Surrogate-model predictions

Bi(0001) on Ta3N5(011) (pseudobrookite structure) | surrogate r2SCAN+rVV10 (remark: this method failed its lab check) | work of separation: 0.6 J/m²
film of cubic LaPd$_{3}$ (111) on cubic Ir (111) | surrogate r2SCAN+rVV10 | work of separation: 3.5 J/m²
film of monoclinic Bi$_{2}$O$_{3}$ (010) on orthorhombic OsSb$_{2}$ (010) | surrogate r2SCAN+rVV10 | work of separation: 0.3 J/m²
film of orthorhombic HfSi$_{2}$ (010) on cubic GaN (110) | surrogate r2SCAN+rVV10 (remark: this method failed a lab check: work of separation) | work of separation: 2.4 J/m²
film of hexagonal MgB$_{2}$ (0001) on rhombohedral Bi (0001) | surrogate r2SCAN+rVV10 | work of separation: 1 J/m²
P63/mmc Zr(10-10) on Pmc21 AlInN2(110) [wurtzite (10-10)] | surrogate r2SCAN+rVV10 (remark: this method failed a lab check: work of separation) | work of separation: 3.8 J/m²
film of hexagonal Tm (10$\bar{1}$0) on tetragonal Cu$_{2}$ZnGeSe$_{4}$ (001) | surrogate r2SCAN+rVV10 (remark: this method failed a lab check: work of separation) | work of separation: 2.9 J/m²
film of cubic Cs$_{2}$GeF$_{6}$ (110) on cubic Na$_{3}$OCl (110) | surrogate r2SCAN+rVV10 | work of separation: 0.5 J/m²